Machine-learning estimates, not calculations

surrogate DFT-r2SCAN run on 3C-SiC, vacancy-assisted diffusion of substitutional Au on Si sites, charge state +1 finished: migration barrier = 4.13 eV
ML-DFT-HSE06 run on zinc-blende GaP (F-43m), Sn on Ga's site next to interstitial F finished: pairing energy (isolated defects minus complex) for neutral defects = 2.49 eV
ML-predicted DFT-HSE06 run on AlN, interstitial C neighboring Zn replacing Al (C_{i}–Zn_{Al}) (remark: shallow levels aren't counted) finished: charge-state transition level (0/-) referenced to the VBM = 3.04 eV
estimated DFT-HSE06 run on CdTe, interstitial F neighboring Ag replacing Cd (F_{i}–Ag_{Cd}) finished: pairing energy (isolated defects minus complex) for Ag_{Cd}^- + F_{i}^+ -> (Ag_{Cd}-F_{i})^0 = 0.36 eV
surrogate DFT-HSE06 run on β-Ga2O3 (C2/m), Be on Ga's site next to interstitial vanadium (V, which isn't a vacancy) (remark: shallow levels aren't counted) finished: charge-state transition level (2+/+) referenced to the VBM = 2.63 eV
ML-estimated DFT-HSE06 run on alpha-quartz GeO2, Sn replacing Ge neighboring O on the Ge site (Sn_{Ge}–O_{Ge}) finished: pairing energy (isolated defects minus complex) for O_{Ge}^2- + Sn_{Ge}^0 -> (O_{Ge}-Sn_{Ge})^2- = 0.65 eV
surrogate DFT-HSE06 run on InP, Si replacing In neighboring N replacing P (Si_{In}–N_{P}) finished: pairing energy (isolated defects minus complex) for neutral defects = -0.09 eV
ML-predicted DFT-HSE06 run on monoclinic HfO2 (P21/c), interstitial F next to interstitial Ni (remark: shallow levels aren't counted) finished: charge-state transition level (+/0) referenced to the VBM = 2.52 eV
ML-DFT-HSE06 run on h-BN (P6_3/mmc, no. 194), P replacing B neighboring Mo replacing B (P_{B}–Mo_{B}) finished: pairing energy (isolated defects minus complex) for Mo_{B}^+ + P_{B}^2+ -> (Mo_{B}-P_{B})^3+ = -1.4 eV
ML-predicted DFT-HSE06 run on diamond-cubic C, vacancy-assisted diffusion of substitutional As on C sites, charge state +2 finished: migration barrier = 9.09 eV
ML-estimated DFT-HSE06 run on HfZrO4 (Pc, no. 7), W replacing Zr neighboring Li replacing Hf (W_{Zr}–Li_{Hf}), ordered alloy (remark: shallow levels aren't counted) finished: charge-state transition level (+/-) referenced to the VBM = 1.26 eV
surrogate DFT-HSE06 run on rutile SnO2, interstitial N neighboring Zr replacing Sn (N_{i}–Zr_{Sn}) (remark: shallow levels aren't counted) finished: charge-state transition level (2+/+) referenced to the VBM = 1.27 eV
ML-estimated DFT-HSE06 run on MgO, interstitial Ni neighboring F replacing O (Ni_{i}–F_{O}) finished: pairing energy (isolated defects minus complex) for F_{O}^+ + Ni_{i}^0 -> (F_{O}-Ni_{i})^+ = 0.32 eV
estimated DFT-HSE06 run on zinc-blende GaAs (F-43m), Se on As's site next to interstitial Fe (remark: shallow levels aren't counted) finished: charge-state transition level (2+/+) referenced to the VBM = 0.35 eV
ML-predicted DFT-HSE06 run on InGaZnO4 (P2/m, no. 10), Zn vacancy neighboring Ge replacing Zn (V_{Zn}–Ge_{Zn}), ordered alloy (remark: shallow levels aren't counted) finished: charge-state transition level (+/0) referenced to the VBM = 0.6 eV
ML-DFT-HSE06 run on Ge, interstitial C neighboring substitutional Cu (C_{i}–Cu_{Ge}) finished: pairing energy (isolated defects minus complex) for Fermi level in the middle of the gap = 1.21 eV
surrogate DFT-HSE06 run on α-SnO (P4/nmm, no. 129), interstitial Cr neighboring Mg replacing Sn (Cr_{i}–Mg_{Sn}) (remark: shallow levels aren't counted) finished: charge-state transition level (+/0) referenced to the VBM = 0.41 eV
ML-DFT-HSE06 run on monoclinic ZrO2 (P21/c), vacancy of O next to interstitial Be (remark: shallow levels aren't counted) finished: charge-state transition level (-/2-) under the CBM = 0.08 eV
ML-DFT-r2SCAN run on YF3 (Pnma), Ga migration by the interstitial mechanism, orthorhombic, charge +1 finished: migration barrier = 0.87 eV
ML-predicted DFT-r2SCAN run on bixbyite In2O3, vacancy-assisted diffusion of substitutional Te on O sites, charge state +2 finished: migration barrier = 2.64 eV
surrogate DFT-HSE06 run on GaN, interstitial Ni neighboring As replacing N (Ni_{i}–As_{N}) finished: pairing energy (isolated defects minus complex) for neutral defects = 0.29 eV
ML-predicted DFT-HSE06 run on zinc-blende SiGe (F-43m), Cu on Si's site next to a vacancy of Ge, an ordered alloy finished: pairing energy (isolated defects minus complex) for Cu_{Si}^- + V_{Ge}^- -> (Cu_{Si}-V_{Ge})^2- = 1.56 eV
surrogate DFT-HSE06 run on Si, interstitial Ni neighboring interstitial Be (Ni_{i}–Be_{i}) finished: pairing energy (isolated defects minus complex) for neutral defects = 0.41 eV
estimated DFT-HSE06 run on ZnO, interstitial Cl neighboring As replacing Zn (Cl_{i}–As_{Zn}) (remark: shallow levels aren't counted) finished: charge-state transition level (4+/2+) referenced to the VBM = 0.64 eV
ML-estimated DFT-HSE06 run on α-quartz SiO2 (P3221), Na on Si's site next to a vacancy of O (remark: shallow levels aren't counted) finished: charge-state transition level (-/2-) under the CBM = 2.71 eV
ML-DFT-HSE06 run on tetragonal SrTiO3 (I4/mcm, no. 140), Si replacing Ti neighboring Ga replacing O (Si_{Ti}–Ga_{O}) finished: pairing energy (isolated defects minus complex) for Ga_{O}^3+ + Si_{Ti}^0 -> (Ga_{O}-Si_{Ti})^3+ = 0.75 eV
ML-predicted DFT-HSE06 run on alpha-Al2O3 (R-3c), Ga on Al's site next to Mo on Al's site finished: pairing energy (isolated defects minus complex) for Ga_{Al}^0 + Mo_{Al}^2- -> (Ga_{Al}-Mo_{Al})^2- = 0.36 eV
surrogate DFT-HSE06 run on 2H-MoS2 (P63/mmc), Cl on S's site next to interstitial Fe (remark: shallow levels aren't counted) finished: charge-state transition level (+/0) referenced to the VBM = 1.21 eV
estimated DFT-r2SCAN run on TiN (Fm-3m), Sr migration by the vacancy mechanism, rock-salt, on Ti's site, paired with a vacancy of Ti finished: migration barrier = 3.86 eV
estimated DFT-HSE06 run on zircon-type ZrSiO4, interstitial Cr neighboring a Zr vacancy (Cr_{i}–V_{Zr}) finished: pairing energy (isolated defects minus complex) for V_{Zr}^4- + Cr_{i}^+ -> (V_{Zr}-Cr_{i})^3- = 3.63 eV
estimated DFT-HSE06 run on rutile TiO2 (P42/mnm), Ba on Ti's site next to C on Ti's site finished: pairing energy (isolated defects minus complex) for Ba_{Ti}^0 + C_{Ti}^+ -> (Ba_{Ti}-C_{Ti})^+ = 1.44 eV
surrogate DFT-HSE06 run on rhombohedral LaAlO3, diffusion of interstitial Mn, charge state 0 finished: migration barrier = 1.05 eV